Machine-learning estimates, not calculations

[ML-HSE06] wurtzite ZnO, B on Zn's site next to B on Zn's site: complex binding energy, B_Zn(+1) + B_Zn(+1) → B_Zn–B_Zn(+2) = -0.13 eV
[estimated HSE06] bulk hexagonal BN, Ca substituting for B immediately neighbouring substitutional N on the B site: reaction energy gain for Ca_B(-1) + N_B(-1) → Ca_B–N_B(-2) = 1.2 eV
[ML-predicted HSE06] monoclinic ZrO2, vacancy of O next to interstitial Cr: Fermi-level-dependent binding energy at the conduction band's bottom = 1.24 eV
[ML-predicted HSE06] zinc-blende InP in F-43m, nearest-neighbor pair of an yttrium atom occupying an indium site and substitutional strontium on the indium sublattice: equilibrium binding energy at mid-gap = -0.03 eV
[ML-predicted HSE06] α-quartz SiO2, Fe_Si-Sr_Si pair: binding energy (positive if they attract) (Fe_Si(-1) + Sr_Si(-2) → Fe_Si–Sr_Si(-3)) = -1.57 eV
[estimated HSE06] silicon, Nb at a site normally held by Si and an interstitial F atom on neighbouring sites: stabilization energy of the pair in Nb_Si(+1) + F_i(-1) → Nb_Si–F_i(0) = 1.18 eV
[ML-HSE06] monoclinic HfO2, Li atom at an interstitial site beside an O vacancy: binding energy (positive if they attract) (between neutral defects) = 1.35 eV
[estimated HSE06] sphalerite ZnTe, P in place of one Zn atom paired with a Si_Te substitution: binding energy with pair and constituents neutral = 1.15 eV
[ML-estimated HSE06] theta-Al2O3, complex formed by an interstitial vanadium atom and a barium substitutional on aluminum: binding energy (positive if they attract) (Ba_Al(-1) + vanadium_i(+2) → Ba_Al–vanadium_i(+1)) = 1.48 eV
[ML-HSE06] bixbyite Y2O3, Zn_Y substitutional defect paired with a single Zr atom replacing Y at nearest-neighbour distance: binding energy with the Fermi level at mid-gap = 0.49 eV
[ML-estimated HSE06] HfZrO4 in Pc, one H atom in an interstitial position as a nearest neighbour of interstitial F, an ordered alloy: energy released by the reaction F_i(-1) + H_i(+1) → F_i–H_i(0) = 0.51 eV
[ML-estimated HSE06] rutile TiO2 in P42/mnm, complex of one C atom in place of a host O atom and Li substituting for Ti at nearest-neighbour separation: binding energy of the complex formed via C_O(+4) + Li_Ti(-3) → C_O–Li_Ti(+1) = 1.4 eV
[ML-estimated HSE06] wurtzite AlN, B at an Al site paired with Si at a N site: charge-conserving binding energy for B_Al(+1) + Si_N(+4) → B_Al–Si_N(+5) = 2.8 eV
[ML-predicted HSE06] 2H-MoS2 in P63/mmc, complex of an Al_Mo substitution and a Nb_Mo substitution: association energy for Al_Mo(-1) + Nb_Mo(-1) → Al_Mo–Nb_Mo(-2) = -0.44 eV
[ML-HSE06] hexagonal GaN, Si occupying one Ga site next to interstitial O: pair binding energy at total charge -1 = 0.96 eV
[estimated HSE06] alpha-Ge, lithium atom at an interstitial site beside a Zn_Ge substitution: reaction energy gain for Zn_Ge(-2) + Li_i(+1) → Zn_Ge–Li_i(-1) = 0.71 eV
[estimated HSE06] 4H-SiC in P63mc, Be_i defect next to a single Ti atom replacing Si: binding energy for Ti_Si(0) + Be_i(+2) → Ti_Si–Be_i(+2) = 0.77 eV
[surrogate HSE06] SiGe, ordered as zinc blende (the real alloy is random), Al_Ge substitutional defect in the first coordination shell of the H_i defect: binding energy (positive if they attract) (Fermi level at the conduction band's bottom) = -0.25 eV
[ML-HSE06] β-Ga2O3 in C2/m, complex of chlorine substituting for oxygen and a nickel atom at an interstitial site: binding energy of the pair in charge state +2 = -0.47 eV
[surrogate HSE06] beta-Si3N4 in P63/m, Ga occupying one Si site and one Mg atom in place of a host Si atom side by side: binding energy (positive if they attract) (between neutral defects) = 0.53 eV
[estimated HSE06] rock-salt MgO, O vacancy beside Be replacing a Mg atom: fixed-charge binding energy for Be_Mg(-1) + v_O(0) → Be_Mg–v_O(-1) = 0.36 eV
[estimated HSE06] cubic BAs in F-43m, 1NN complex of a single Nb atom replacing B with substitutional Mn on the B site: complex binding energy for total charge +2 = 0.23 eV
[ML-estimated HSE06] alpha-SnO in P4/nmm, complex of a K_Sn substitution and Si at a Sn site: binding energy at E_F = mid-gap = 0.32 eV
[ML-predicted HSE06] bromellite (BeO), N on O's site next to interstitial Cl: neutral complex dissociation energy = 4.79 eV